## C4H8Br2SiO2 (C2/c)
ML-r2SCAN and r2SCAN+rVV10 results
static dielectric constant: 3.7

## Y2BaSe4 (Pnma)
ML-DFT (r2SCAN) results
static dielectric constant: 15

## Ca4CsBr9 (I41/a)
ML-r2SCAN+U+rVV10 and HSE06 results
static dielectric constant: 8

## CoSrTeO5 (C2/c)
ML-r2SCAN+U and HSE06 results
static dielectric constant: 11